Surrogate-model predictions for real and hypothetical materials:

1. EuAg5 [P6/mmm]: ML-r2SCAN electron-phonon resistivity at 300 K 9.3 μΩ·cm
2. Li2Th3Cu3Ag [Pm]: ML-r2SCAN electron-phonon resistivity at 300 K 73 μΩ·cm
3. Fe7PtN2 [Fm-3m]: ML-r2SCAN electron-phonon resistivity at 300 K 47 μΩ·cm
4. Ni3Ge2Te2 [Cmcm]: ML-r2SCAN electron-phonon resistivity at 300 K 33.5 μΩ·cm